These calculated values have been blurred a little, so none is exact

Crystal  Space group  System  Functional  Remark  Result
HfO2  Pca21  Sc on Hf's site next to Ti on Hf's site  approximate HSE06  the host may rearrange around Sc_Hf–Ti_Hf(+2); the host may rearrange around Sc_Hf(+1)  binding energy (Sc$_{Hf}$[+] + Ti$_{Hf}$[+] -> (Sc$_{Hf}$-Ti$_{Hf}$)[2+], positive means attraction) 0.26 eV
Cu2O  Pn-3m  Mg on Cu's site next to Zn on Cu's site  approximate HSE06  the host may rearrange around Mg_Cu–Zn_Cu(+1)  binding energy (Mg$_{Cu}$[+] + Zn$_{Cu}$[0] -> (Mg$_{Cu}$-Zn$_{Cu}$)[+], positive means attraction) 0.52 eV
β-Ga$_{2}$O$_{3}$  C2/m, no. 12  Ge$_{Ga}$-Mg$_{Ga}$ pair  approximate HSE06  -  trap depth E$_{c}$ − E$_{t}$ (+/0) 3.62 eV
diamond cubic Si  -  As$_{Si}$-Ni$_{i}$ pair  approximate HSE06  As_Si–Ni_i(0) is lower with its parts further apart  trap level E$_{t}$ − E$_{v}$ (+/0) 1.02 eV
fluorite-type NiSi$_{2}$  -  migration of the Ru$_{Ni}$–V$_{Ni}$ pair  approximate r²SCAN  The final single points moved r2SCAN's barrier by +0.33 eV, so it depends on the k-points, or on which electronic state a run finds; In r2SCAN the search met a form with two or more host atoms on other elements' sites, 2.3 eV under the path's top; The r2SCAN search in 96 sites also met a path whose top is at only about 3.0 eV  3D migration barrier 4.72 eV
zinc blende SiGe  -  B$_{Ge}$-P$_{Ge}$ pair, long-range-ordered alloy  approximate HSE06  -  binding energy (neutral defects, positive means attraction) 1.19 eV
hexagonal GaN  -  Al$_{Ga}$-In$_{Ga}$ pair  approximate HSE06  -  binding energy (Al$_{Ga}$[0] + In$_{Ga}$[0] -> (Al$_{Ga}$-In$_{Ga}$)[0], positive means attraction) -0.28 eV
hafnon (HfSiO$_{4}$)  -  Al$_{Si}$-B$_{Si}$ pair  approximate HSE06  Al_Si–B_Si can rearrange into a lower defect  binding energy (Fermi level at the conduction band minimum, positive means attraction) -0.12 eV
ordered crystalline InGaZnO$_{4}$  -  interstitial W diffusion, q=+6  approximate r²SCAN  In r2SCAN a form with the displaced host atom further from the guest, or the host further rearranged, lies up to 2.0 eV below the lowest compact form  migration barrier E$_{m}$ in the [0 1 0] direction 1.68 eV
4H-SiC  P6$_{3}$mc, no. 186  As$_{Si}$-Ga$_{Si}$ pair  approximate HSE06  -  binding energy (As$_{Si}$[+] + Ga$_{Si}$[-] -> (As$_{Si}$-Ga$_{Si}$)[0], positive means attraction) 0.34 eV
sapphire (Al$_{2}$O$_{3}$)  -  Ca$_{Al}$-Ca$_{Al}$ pair  approximate HSE06  -  binding energy (Ca$_{Al}$[-] + Ca$_{Al}$[0] -> (Ca$_{Al}$-Ca$_{Al}$)[-], positive means attraction) 0.41 eV
β-Si$_{3}$N$_{4}$  P6$_{3}$/m, no. 176  Mg$_{Si}$-Si$_{N}$ pair  approximate HSE06  -  trap level E$_{t}$ − E$_{v}$ (0/-) 3.31 eV
HfZrO$_{4}$  Pc, no. 7  Al$_{Zr}$-Ti$_{Hf}$ pair, long-range-ordered alloy  approximate HSE06  -  binding energy (Al$_{Zr}$[-] + Ti$_{Hf}$[-] -> (Al$_{Zr}$-Ti$_{Hf}$)[2-], positive means attraction) -0.59 eV
hexagonal La$_{2}$O$_{3}$  -  interstitial Ta diffusion, q=+2, unpaired electrons: 3  approximate r²SCAN  -  migration energy in the (0 0 1) plane 1.69 eV
bulk 2H-WSe$_{2}$  -  interstitial Li diffusion, q=+1  approximate r²SCAN  -  migration energy in the (0 0 1) plane 0.47 eV
CuAu-I ordered InGaAs2  P-4m2  Be on Ga's site next to a vacancy of Ga, an ordered alloy  approximate HSE06  Be_Ga–v_Ga(0) can rearrange into a lower defect; the host may rearrange around Be_Ga–v_Ga(0); Be_Ga–v_Ga can rearrange into a lower defect; v_Ga can rearrange into a lower defect  binding energy (Be$_{Ga}$[-] + V$_{Ga}$[-] + 2 h⁺ -> (Be$_{Ga}$-V$_{Ga}$)[0], positive means attraction) 0.19 eV
alpha-quartz SiO2  P3221  Mg on Si's site next to a vacancy of O  approximate HSE06  -  trap level E$_{t}$ − E$_{v}$ (0/-) 4.72 eV
bixbyite Y$_{2}$O$_{3}$  -  Hf$_{Y}$-V$_{O}$ pair  approximate HSE06  -  binding energy (Hf$_{Y}$[0] + V$_{O}$[-] -> (Hf$_{Y}$-V$_{O}$)[-], positive means attraction) 0.15 eV
cubic AlAs  -  C$_{As}$-H$_{i}$ pair  approximate HSE06  -  binding energy (neutral defects, positive means attraction) 3.08 eV
periclase (MgO)  -  B$_{Mg}$-Na$_{Mg}$ pair  approximate HSE06  -  binding energy (neutral defects, positive means attraction) 5.94 eV
zinc blende GaAs  -  interstitial Zr diffusion, q=+1, unpaired electrons: 3  approximate HSE06  If the spin changes on the way, to 1 unpaired electrons, the barrier in r2SCAN could be as low as 1.26 eV  3D migration barrier 2.06 eV
zinc blende ZnS  F$\bar{4}$3m, no. 216  Cl$_{S}$-V$_{S}$ pair  approximate HSE06  the host may rearrange around Cl_S–v_S(-1)  binding energy (Cl$_{S}$[+] + V$_{S}$[2-] -> (Cl$_{S}$-V$_{S}$)[-], positive means attraction) 1.01 eV
m-ZrO$_{2}$  -  Nb$_{Zr}$-V$_{Zr}$ pair  approximate HSE06  -  trap level E$_{t}$ − E$_{v}$ (3-/4-) 4.65 eV
C  Fd-3m  B on C's site next to Be on C's site  approximate HSE06  -  binding energy (Fermi level in the middle of the gap, positive means attraction) -0.45 eV